Surrogate-model predictions for materials that may not exist (not first-principles results).

[ML-r2SCAN] potassium hafnium nitride (KHf2N3) (I4/mmm), (100) slab: surface energy σ = 1.32 J/m^2